Estimated by a model fitted to DFT

VB2 (10-11)/GeSe (100) / ML-estimated r2SCAN+rVV10 (remark: this method failed a lab check: work of separation) / separation work 0.9 J m-2
CdSnP2 (101)/CuInSe2 (101) / ML-estimated r2SCAN+rVV10 / separation work 0.9 J m-2
tetragonal YSi2 (001)/FePt (001) / ML-estimated r2SCAN+rVV10 / separation work 5.4 J m-2
Dy2O2Te (101)/ZnSiO3 (110) / ML-estimated r2SCAN+rVV10 / separation work 1.1 J m-2